Rough figures, taken from calculations and perturbed at random.

Method: approximate r2SCAN meta-GGA; property: energy of the highest-lying transition state in which the impurity atom moves; structure: diffusion of Pt-site Zr via Pt vacancies in fcc Pt (Fm-3m, #225); value: 1.46 eV.
The approximate r2SCAN meta-GGA energy of the highest-lying transition state in which the impurity atom moves for diffusion of Ir-site Ga via Ir vacancies in fcc Ir (Fm-3m, #225) is 0.51 eV.
For the energy of the highest-lying transition state in which the impurity atom moves for diffusion of N-site As via N vacancies in wurtzite GaN (P6_3mc, #186, 1+ charge state), the approximate HSE06 hybrid DFT value is about 2.83 eV.
Method: approximate r2SCAN meta-GGA; property: energy of the highest-lying transition state in which the impurity atom moves; structure: diffusion of Al-site Ge via Al vacancies in fcc Al (Fm-3m, #225); value: about 0.5 eV.
With exchange and correlation described by approximate r2SCAN meta-GGA, the energy of the highest-lying transition state in which the impurity atom moves for diffusion of Ga-site Be via Ga vacancies in β-Ga2O3 (C2/m, #12, 4- charge state) (remark: The guest and the vacancy have formal charges of one sign, so they may repel, and be kept together only by the definition) is about 1.7 eV.
The approximate r2SCAN meta-GGA result for the energy of the highest-lying transition state in which the impurity atom moves of diffusion of Ta-site Ag via Ta vacancies in rock-salt TaC (Fm-3m, #225) (remark: The lowest form has the vacancy as far from the guest as the definition allows, so they may repel, and be kept together only by the definition) is about 0.70 eV.
